Values estimated by a neural network for possibly hypothetical materials:

Compound	Space group	System	Functional	Remark	Result
MgGaSbTe	R3m, No. 160	V<sub>Te</sub> defect	ML-DFT-HSE06	further charges may be stable	transition level above valence band (+1/0) 0.46 eV
KErTe<sub>2</sub> (10-14) on top of LaScO<sub>3</sub> (100)	-	-	ML-r2SCAN+rVV10	this method failed a lab check	work of separation 0.91 J/m²
potassium thorium phosphate	R-3c, No. 167	(10-14)-oriented surface	ML-DFT-r2SCAN	-	ionization potential 6.39 eV
Zn<sub>2</sub>SnON<sub>2</sub>	Cmc2<sub>1</sub>, No. 36	-	ML-DFT-r2SCAN	-	hole mass 1.55 m_e
Sr5Mo2P7	P-1	interstitial P	ML-r2SCAN with HSE06 band edges	further charges may be stable	transition level above valence band (+1/0) 0.45 eV
barium oxide	Fm-3m, No. 225	vacancy-mediated barium self-diffusion, ion charge: 2, path: the easiest	ML-HSE06 on a learned potential's paths	-	migration barrier 1.26 eV
Ba<sub>2</sub>Ge	Pnma, No. 62	(0 0 1)-oriented surface, from the bulk band edges	ML-DFT-r2SCAN	-	ionization potential 1.95 eV
Os dissolved in Ni at 500 K	-	-	ML-DFT-r2SCAN	-	free energy of segregation to grain boundaries -0.16 eV
YF<sub>3</sub> (010) covered by Ru (0001)	-	-	ML-r2SCAN+rVV10 with HSE06 band edges	-	electron barrier 3.81 eV
Na<sub>3</sub>W<sub>2</sub>O<sub>7</sub>F	P6<sub>3</sub>/mmc, No. 194	-	ML-DFT-r2SCAN	-	static dielectric constant 6.16
Ca2CoF6	P21/c	at 300 K	ML-r2SCAN+U	-	isotopically pure lattice thermal conductivity 2.36 W/(m K)
molybdenum digermanide	Cmcm, No. 63	(1 3 1)-oriented surface	ML-DFT-r2SCAN	-	work function 4.46 eV
Sm<sub>2</sub>O<sub>2</sub>Te (103) with a La<sub>2</sub>O<sub>2</sub>S (01-11) overlayer	-	-	ML-r2SCAN+rVV10 with HSE06 band edges	4f levels left out	valence offset (film less substrate) -1.79 eV
Pd<sub>6</sub>Te	P-31c, No. 163	(2-1-14)-oriented surface	ML-RPBE	-	work function 4.67 eV
Pd16C	Im-3m	-	ML-DFT-r2SCAN	-	formation energy 0.04 eV/atom
La<sub>6</sub>FeAg<sub>2</sub>	P2<sub>1</sub>/c, No. 14	-	ML-DFT-r2SCAN	-	predicted band gap 0.00 eV
F-terminated diamond (110) contacted by C<sub>49</sub>-TiSi<sub>2</sub>	-	-	ML-DFT-r2SCAN	-	interface energy -3.58 J/m²
Cs<sub>2</sub>LiY<sub>2</sub>F<sub>9</sub>	Fm-3m, No. 225	-	ML-DFT-HSE06	-	predicted band gap 9.23 eV
4H-SiC (0001) contacted by YGa<sub>6</sub>	-	-	ML-r2SCAN with HSE06 band edges	this method failed a lab check	electron barrier 1.16 eV
InAs<sub>0.625</sub>P<sub>0.375</sub>/InAs<sub>0.25</sub>P<sub>0.75</sub> interface, (001) orientation, at the in-plane lattice constant of GaAs	-	-	ML-HSE06+SOC	this method failed a lab check	electron barrier from the first layer into the second 0.18 eV
β-In<sub>0.5</sub>Ga<sub>1.5</sub>O<sub>3</sub>/β-In<sub>0.25</sub>Ga<sub>1.75</sub>O<sub>3</sub> interface, (010) orientation, at the in-plane lattice constant of β-Al<sub>0.25</sub>Ga<sub>1.75</sub>O<sub>3</sub>	-	-	an ML model of a dielectric-dependent hybrid+SOC	this method failed a lab check	electron barrier from the first layer into the second 0.28 eV
CuPN<sub>2</sub> (101) on top of NaI (100), lattice match 2	-	-	ML-r2SCAN+rVV10	this method failed a lab check	work of separation 0.64 J/m²
Ta<sub>2</sub>Be<sub>3</sub>Cu	P6<sub>3</sub>/mmc, No. 194	(20-23)-oriented surface	ML-r2SCAN+rVV10	-	surface energy 3.12 J/m2
Hf<sub>2</sub>Ni<sub>2</sub>AlAs	I-42d, No. 122	-	ML-r2SCAN+rVV10	-	hole mass 1.31 m_e
amorphous Ga17Ge26Te42S15	-	-	ML-DFT-HSE06	a learned potential made the glass	predicted gap without tail states 1.56 eV
Zn<sub>3</sub>WN<sub>4</sub>	Pmn2<sub>1</sub>, No. 31	(0 1 0)-oriented surface	ML-r2SCAN+rVV10	-	ionization potential 5.69 eV
MgCl<sub>2</sub>·H<sub>2</sub>O	Pnma, No. 62	-	ML-r2SCAN and r2SCAN+rVV10	-	static dielectric constant 5.65
amorphous TaP (atomic ratio Ta:P = 34:66)	-	-	ML-r2SCAN+rVV10	a learned potential made the glass	formation energy -0.53 eV/atom
TaV<sub>6</sub>Ru<sub>5</sub>	Immm, No. 71	-	ML-DFT-r2SCAN	-	formation energy -0.30 eV/atom
Al<sub>2</sub>MoO<sub>6</sub>	P-1, No. 2	-	ML-DFT-r2SCAN	-	electronic permittivity by r2SCAN 3.68
Fe<sub>2</sub>(CN<sub>2</sub>)<sub>3</sub>	R-3c, No. 167	(01-12)-oriented surface, from the bulk band edges	ML-DFT-r2SCAN	-	ionization potential 6.41 eV
BaRaO<sub>2</sub>	P6<sub>3</sub>/mmc, No. 194	-	ML-r2SCAN, quasi-harmonic to first order	-	mean linear thermal expansion at 300 K by r2SCAN 15.2 10⁻⁶/K